Estimated by a model fitted to DFT

{"formula": "D03 LaMg3 (111) grown on cubic Co2MnSi (111)", "xc": "ML-predicted r²SCAN+rVV10", "interfacial work of separation [J/m²]": 3.23}
{"formula": "cubic ScPtSb (110) grown on chalcopyrite MgGeP2 (110)", "xc": "ML-predicted r²SCAN+rVV10", "interfacial work of separation [J/m²]": 1.53}
{"formula": "tetragonal Sn (110) grown on rhombohedral KSmS2 (10-11)", "xc": "ML-predicted r²SCAN+rVV10", "remark": "this method failed a lab check: work of separation", "interfacial work of separation [J/m²]": 0.49}
{"formula": "tetragonal AlInAs2 (100) [zincblende (110)] grown on rock-salt MgO (100)", "xc": "ML-predicted r²SCAN+rVV10", "interfacial work of separation [J/m²]": 0.48}
{"formula": "rhombohedral Bi (01-12) grown on B2 TiRe (100)", "xc": "ML-predicted r²SCAN+rVV10", "interfacial work of separation [J/m²]": 2.59}
{"formula": "I41/amd Sn(100) on Fddd InOF(100)", "xc": "ML-predicted r²SCAN+rVV10", "remark": "this method failed a lab check: work of separation", "interfacial work of separation [J/m²]": 1.08}
{"formula": "tetragonal TiGa3 (112) grown on zircon-type GdVO4 (110)", "xc": "ML-predicted r²SCAN+rVV10", "remark": "this method failed a lab check: work of separation", "interfacial work of separation [J/m²]": 0.96}
{"formula": "fcc Pt (100) grown on fcc Ag (100)", "xc": "ML-predicted r²SCAN+rVV10", "interfacial work of separation [J/m²]": 3.73}
{"formula": "cubic HfC (100) grown on β-TeO3 (11-20)", "xc": "ML-predicted r²SCAN+rVV10", "remark": "this method failed a lab check: work of separation", "interfacial work of separation [J/m²]": 3.46}
{"formula": "Pm-3m YZn(110) on Pm-3m YB6(110)", "xc": "ML-predicted r²SCAN+rVV10", "interfacial work of separation [J/m²]": 3}
{"formula": "In (101)/Sr-terminated SrZrO3 (101) (orthorhombic perovskite type)", "xc": "ML-predicted r²SCAN+rVV10", "remark": "this method failed a lab check: a work of adhesion's change between two substrates", "interfacial work of separation [J/m²]": 0.72}
{"formula": "cubic CsCl (100) grown on tetragonal InGaAs2 (001) [zincblende (100)]", "xc": "ML-predicted r²SCAN+rVV10", "interfacial work of separation [J/m²]": 0.47}
{"formula": "orthorhombic Pt3Ge2 (001) grown on A15 Nb3Te (111)", "xc": "ML-predicted r²SCAN+rVV10", "interfacial work of separation [J/m²]": 3.29}
{"formula": "Im-3m W(110) on I41/a BaWO4(001)", "xc": "ML-predicted r²SCAN+rVV10", "remark": "this method failed a lab check: work of separation", "interfacial work of separation [J/m²]": 1.25}
{"formula": "tetragonal Ti3Ge (101) grown on tetragonal Pd4Se (100)", "xc": "ML-predicted r²SCAN+rVV10", "interfacial work of separation [J/m²]": 4.62}
{"formula": "β-TeO3 (0001) grown on rhombohedral IrF3 (0001)", "xc": "ML-predicted r²SCAN+rVV10", "interfacial work of separation [J/m²]": 3.06}
{"formula": "tetragonal Sn (100) grown on monoclinic LaTaO4 (100)", "xc": "ML-predicted r²SCAN+rVV10", "remark": "this method failed a lab check: work of separation", "interfacial work of separation [J/m²]": 0.5}
{"formula": "tetragonal Ba2PbO4 (112) grown on zinc-blende AlSb (110)", "xc": "ML-predicted r²SCAN+rVV10", "interfacial work of separation [J/m²]": 2.06}
{"formula": "cubic BaMoO3 (110) grown on 2H-AgAlO2 (10-10)", "xc": "ML-predicted r²SCAN+rVV10", "remark": "this method failed a lab check: work of separation", "interfacial work of separation [J/m²]": 0.95}
{"formula": "cubic LuRh2 (111) grown on orthorhombic CaAg (010)", "xc": "ML-predicted r²SCAN+rVV10", "interfacial work of separation [J/m²]": 2.7}
{"formula": "Ir (001)/Ti2N (110) (anti-rutile type)", "xc": "ML-predicted r²SCAN+rVV10", "remark": "this method has passed no lab check, and failed one on pairs that react", "interfacial work of separation [J/m²]": 5.18}
{"formula": "cubic Nb3Pt (110) grown on hexagonal TiB2 (10-12)", "xc": "ML-predicted r²SCAN+rVV10", "interfacial work of separation [J/m²]": 5.01}
{"formula": "hexagonal Tm (0001) grown on rhombohedral KNdS2 (10-11)", "xc": "ML-predicted r²SCAN+rVV10", "remark": "this method failed a lab check: work of separation", "interfacial work of separation [J/m²]": 1.18}
{"formula": "rock-salt KI (100) grown on cubic BAs (100)", "xc": "ML-predicted r²SCAN+rVV10", "interfacial work of separation [J/m²]": 0.37}
{"formula": "tetragonal HfH2 (101) grown on cubic SrF2 (111)", "xc": "ML-predicted r²SCAN+rVV10", "remark": "this method failed a lab check: work of separation", "interfacial work of separation [J/m²]": 0.46}
{"formula": "cubic Ba2MgWO6 (100) grown on cubic KZnF3 (100)", "xc": "ML-predicted r²SCAN+rVV10", "interfacial work of separation [J/m²]": 2.15}
{"formula": "cubic Sc3InN (100) grown on tetragonal NbAs (001)", "xc": "ML-predicted r²SCAN+rVV10", "interfacial work of separation [J/m²]": 2.98}
{"formula": "orthorhombic PdSe2 (001) grown on tetragonal Ba2CaWO6 (110)", "xc": "ML-predicted r²SCAN+rVV10", "interfacial work of separation [J/m²]": 0.69}
{"formula": "Fm-3m Co2MnSi(111) on Fm-3m Li2Te(111)", "xc": "ML-predicted r²SCAN+rVV10", "remark": "this method failed a lab check: work of separation", "interfacial work of separation [J/m²]": 1.25}
{"formula": "Pb (001)/Li2SiO3 (100) (lithium metasilicate type)", "xc": "ML-predicted r²SCAN+rVV10", "remark": "this method failed a lab check: a work of adhesion's change between two substrates", "interfacial work of separation [J/m²]": 0.27}
{"formula": "cubic Ir (100) grown on cubic V3Ge (110)", "xc": "ML-predicted r²SCAN+rVV10", "interfacial work of separation [J/m²]": 6.88}
{"formula": "Cu (111)/TaB (101) (CrB type)", "xc": "ML-predicted r²SCAN+rVV10", "remark": "this method has passed no lab check, and failed one on pairs that react", "interfacial work of separation [J/m²]": 3.3}